Predictions of a model fitted to DFT for real and hypothetical materials:

With ML-r²SCAN+rVV10, we obtain for the interface between Cu(111) and Zr-ended orthorhombic perovskite-structured SrZrO₃(101) a separation between the metal and substrate slabs of 2.12 Å.

Calculations on the interface between Nb(110) and FeB-structured TiB(210) with ML-r²SCAN+rVV10 yield a separation between the metal and substrate slabs of 1.79 Å.

With ML-r²SCAN+rVV10, we obtain for the interface between Tl(0001) and fluorite-structured SrF₂(111) a separation between the metal and substrate slabs of 2.95 Å.

With ML-r²SCAN+rVV10, we obtain for the interface between Al(111) and ThH2-structured Pt₂Si(101) a separation between the metal and substrate slabs of 1.97 Å.

Calculations on the interface between Al(111) and ζ-Fe2N-structured Mo₂C(110) with ML-r²SCAN+rVV10 yield a separation between the metal and substrate slabs of 1.68 Å.

Calculations on Ni(111) on Ti-ended TiB2(0001) (aluminium diboride structure) with ML-r²SCAN+rVV10 yield a separation between the metal and substrate slabs of 2.12 Å.

With ML-r²SCAN+rVV10, we obtain for the interface between Na(110) and N-ended ε-Fe2N-structured Ta₂N(11−21) a separation between the metal and substrate slabs of 1.67 Å.

Calculations on Co(0001) on TiO2-ended SrTiO3(001) (cubic perovskite structure) with ML-r²SCAN+rVV10 yield a separation between the metal and substrate slabs of 1.93 Å.